According to ML-HSE06 hybrid DFT, the (30-2) surface of In2Cu(PS4)2 [P21/c] (from the bulk band edges) has an ionisation energy of 6.70 eV.
At the ML-r2SCAN+rVV10 level, 1L GeS on a ZrN(100) electrode shows a work per unit area to rigidly separate the interface of 1.36 J/m².
At the ML-r2SCAN with HSE06 band edges level, a Mg2Cu/Ge(111) Schottky contact (remark: this method failed a lab check) shows a Schottky barrier to the conduction band of 0.56 eV.
At the ML-r2SCAN with HSE06 band edges level, Cu_Mg in Li2Mg3PaSe6 [C2/m, No. 12] (remark: further charges may be stable) shows a (−/0) thermodynamic transition level above the valence band edge of 0.97 eV.
According to ML-r2SCAN meta-GGA, the Ag(Bi) alloy at 600 K has a Gibbs energy of GB segregation of -0.33 eV.
At the ML-r2SCAN meta-GGA level, Zr3Cu on amorphous HfSiO4 (remark: a learned potential made the glass; this method failed a lab check) shows an effective gate work function φm,eff of 3.93 eV.
According to ML-r2SCAN+rVV10 with HSE06 band edges, a Rh(001) coating on baddeleyite-structured ZrO2(001) has a Schottky barrier to the conduction band of 1.76 eV.
At the ML-r2SCAN meta-GGA level, the (010) surface of Ca2RhNbSe6 [P21/c] (from the bulk band edges) shows an ionisation energy of 5.56 eV.
According to ML-r2SCAN meta-GGA, the (2 1 1) face of LaMgFe4 [F-43m, No. 216] has a surface energy per unit area of 1.24 J/m².
According to ML-r2SCAN with HSE06 band edges, Al_O in Sr3MgTa2O9 [P-3m1, No. 164] (remark: further charges may be stable) has a (−/0) thermodynamic transition level above the valence band edge of 3.91 eV.
At the ML-r2SCAN meta-GGA level, MnAsP [Pnnm, No. 58] shows an average linear thermal expansivity at room temperature of 12.2 ppm/°C.
At the ML-r2SCAN+rVV10 level, KTlO [C2/m, No. 12] shows an electron effective mass m* of 0.41 m0.
According to ML-r2SCAN meta-GGA, amorphous 72.2B2O3·13P2O5·14.8SrO (remark: a learned potential made the glass) has an ε(0) of 4.65.
According to ML-r2SCAN meta-GGA, the (0 1 2) face of Ga8Si [P2221, No. 17] has a surface energy per unit area of 0.59 J/m².
At the ML-r2SCAN+U, with HSE06's ε∞ level, Sb2GaCrO6 [R3, No. 146] shows a static dielectric constant of 16.1.
At the ML-r2SCAN meta-GGA level, K2InSbF6 [Fm-3m, No. 225] shows a predicted E_gap of 2.46 eV.